These calculated values have been blurred a little, so none is exact.

Turning to Ni dissolved in Cu at 400 K, the approximate DFT (r2SCAN) minimum segregation energy amounts to about 0.16 eV.
The table lists the approximate DFT (r2SCAN) E(2+/+) - E_VBM for substitutional O in diamond (C) as -0.20 eV.
Based on approximate r2SCAN+rVV10 with HSE06 band edges, the ΔEv (La2SiO5 relative to AgScO2) for P21/c La2SiO5(010) on R-3m AgScO2(01-12) is estimated at -1.49 eV.
Evaluating the electron barrier height for a face-centered cubic Rh (100)/tetragonal BaHfN2 (001) stack (remark: this method failed a lab check: a barrier's change between two metals on one substrate) with approximate r2SCAN+rVV10 with HSE06 band edges gives 1.65 eV.
[approximate hybrid DFT (HSE06)] The ΔE_seg (GaAs bulk → interface) for an interstitial sodium impurity at the film-substrate interface of GaAs on Ge(110) (1.46 x 10^14 cm^-2) is -0.12 eV.
Checked the approximate hybrid DFT (HSE06) association energy for neutral defects (energy released on pairing) for the S–B complex (S_N–B_Ga) in Ga1 N1 and got 0.6 eV.
With the approximate DFT (r2SCAN) functional, the metastable E(-/2-) - E_VBM for Ga on In's site next to a vacancy of In in bixbyite In2O3 (Ia-3) works out to 1.8 eV.
For migration of the Mn interstitial in α-quartz GeO2 (+2 charge state, unpaired electrons: 5), the ΔEm ([0 0 1] direction) at the approximate hybrid DFT (HSE06) level of theory is 0.18 eV.
The table lists the approximate DFT (r2SCAN) lowest energy found relative to the nearest-neighbour configuration for defects 5.28 Å apart in charge state 0 for Mo on W's site next to a vacancy of Se in 2H-WSe2 (P63/mmc) as 0.1 eV.
The approximate HSE06+SOC prediction for the ΔEc (CdS0.4375Se0.5625 relative to Hg0.5625Zn0.4375Se) of the HgxZn1−xSe (x = 0.5625)/CdS1−xSex (x = 0.5625) interface, strained to CdS0.4375Se0.5625 (001) is 0.5 eV.
Approximate r2SCAN (VASP, on a learned potential's structure, coarse mesh) predicts the ΔE_seg per defect for a Σ5(210) grain boundary in Ir with S for its roomy atom to be about -1.83 eV.
This section concerns the Si0.5Ge0.5/Si(110) heterostructure with an interfacial Ge or Si atom replaced by S (1.19 x 10^14 cm^-2) (remark: the alloy is an ordered stand-in), whose E(Ge site, bulk Si0.5Ge0.5) − E(main interface site) in approximate hybrid DFT (HSE06) is about -0.04 eV.
Applied to the F–C complex (F_O–C_Al) in alpha-Al2O3 (R-3c, no. 167) (remark: C_Al–F_O can rearrange into a lower defect), approximate hybrid DFT (HSE06) gives the E_CBM - E(2+/+) as about 3.8 eV.
According to approximate DFT (r2SCAN), the unrelaxed W_sep for a Cu3Co gate electrode on a-SiO2 (remark: a learned potential made the glass) equals 0.7 J/m^2.
